Rough figures, taken from calculations and perturbed at random.

Evaluating the E_mig along [0 0 1] for Au migration by the interstitial mechanism in GeO2 (P42/mnm, rutile, charge +1) with approximate r2SCAN meta-GGA gives 0.2 eV.
Estimated migration barrier in all three dimensions for diffusion of interstitial Ru in gallium phosphide (+2 charge state) (remark: At the highest saddle the closed shell isn't the lowest electronic state; If the spin changes on the way, to 2 unpaired electrons, the barrier in r2SCAN in the smaller cell could be as low as 1.57 eV) (approximate HSE06 hybrid DFT): about 1.8 eV.
For reference, the approximate HSE06 hybrid DFT migration barrier in all three dimensions for diffusion of interstitial Cl in tetragonal strontium titanate (+1 charge state) is 1.92 eV.
The E_mig along [0 1 0] obtained with approximate r2SCAN meta-GGA for diffusion of interstitial Sb in ordered crystalline IGZO (+3 charge state) (remark: In r2SCAN a form with the displaced host atom further from the guest, or the host further rearranged, lies up to 0.3 eV below the lowest compact form) is 1.2 eV.
Using approximate r2SCAN meta-GGA, we find that the migration barrier in all three dimensions for vacancy-assisted diffusion of substitutional Sn on Pt sites in platinum is about 1.13 eV.
If approximate r2SCAN meta-GGA is used for diffusion of interstitial F in 4H-silicon carbide (-1 charge state), the resulting barrier to migration along the (0 0 1) plane is 2.4 eV.
The approximate r2SCAN meta-GGA value of the migration barrier in all three dimensions for diffusion of interstitial Sn in gallium antimonide (+2 charge state) is 1.35 eV.
In the case of diffusion of interstitial F in orthorhombic nickel monosilicide, the E_mig along [0 1 0] from approximate r2SCAN meta-GGA is about 0.8 eV.
Density functional theory with approximate HSE06 hybrid DFT puts the migration barrier in all three dimensions for Al migration by the interstitial mechanism in In2O3 (Ia-3, bixbyite, charge +3) at 2.2 eV.
At the approximate r2SCAN meta-GGA level, the migration barrier in all three dimensions for Ar migration by the interstitial mechanism in LiTaO3 (R3c, rhombohedral, charge 0) is about 2.84 eV.
With exchange and correlation described by approximate HSE06 hybrid DFT, the migration barrier in all three dimensions for diffusion of interstitial P in zincblende boron nitride (-1 charge state) (remark: The r2SCAN search in the smaller supercell gave a path whose top lies 0.3 eV above this path's highest saddle in that same cell) is 6.16 eV.
Question: For diffusion of interstitial Hf in zinc selenide (+2 charge state), what is the migration barrier in all three dimensions in approximate r2SCAN meta-GGA? Answer: 0.9 eV.
What does approximate r2SCAN meta-GGA give for the E_mig along [0 0 1] of vacancy-assisted diffusion of substitutional C on O sites in polar orthorhombic hafnium oxide (neutral)? about 1.03 eV.
Evaluating the migration barrier in all three dimensions for diffusion of interstitial H in rhombohedral yttrium oxyfluoride (-1 charge state) with approximate HSE06 hybrid DFT gives 1.19 eV.
Within the approximate r2SCAN meta-GGA approximation, the migration barrier in all three dimensions for Ru migration by the vacancy mechanism in Ti (P63/mmc, hcp, on Ti's site, paired with a vacancy of Ti) takes the value about 0.5 eV.
